(101̄3) Al₂Ba surface (P6₃/mmc, hexagonal)
functional: ML-DFT-r2SCAN
tensile surface stress averaged over directions: 0.61 N/m

(001) Cu₃Y surface (Pmmn, orthorhombic)
functional: ML-DFT-r2SCAN
tensile surface stress averaged over directions: 1.14 N/m

(100) AgCaMg₂ surface (Cmcm, orthorhombic)
functional: ML-DFT-r2SCAN
tensile surface stress averaged over directions: 0.49 N/m

(110) ordered Hf₀.₅Zr₀.₅Au₂ surface (P4/mmm, tetragonal)
functional: ML-DFT-r2SCAN
tensile surface stress averaged over directions: 2.89 N/m

(100) Ac₄In₂₁Pd₁₀ surface (C2/m, monoclinic)
functional: ML-DFT-r2SCAN
tensile surface stress averaged over directions: 1.08 N/m

magnesium scandium selenide (MgSc₂Se₄) (Cmcm, orthorhombic), (001) facet
functional: ML-r2SCAN+rVV10
tensile surface stress averaged over directions: -0.19 N/m

(103) CCoLu surface (P4₂/mmc, tetragonal)
functional: ML-DFT-r2SCAN
tensile surface stress averaged over directions: 1.28 N/m

(101̄2) Cr₂MoO₉Sr₃ surface (P6₃/mmc, hexagonal)
functional: ML-r2SCAN+U
tensile surface stress averaged over directions: 0.10 N/m

(211) Ge₆Si₃Th₂V₆ surface (P4/mmm, tetragonal)
functional: ML-DFT-r2SCAN
tensile surface stress averaged over directions: 1.50 N/m

(001) Au₂CuRbS₂ surface (C2/m, monoclinic)
functional: ML-r2SCAN+rVV10
tensile surface stress averaged over directions: 0.07 N/m

(110) ordered Mg₀.₅Zn₀.₅ surface (Pm3̄m, cubic)
functional: ML-DFT-r2SCAN
tensile surface stress averaged over directions: 1.50 N/m

(101) BiTiZn surface (P4/nmm, tetragonal)
functional: ML-r2SCAN+rVV10
tensile surface stress averaged over directions: 1.08 N/m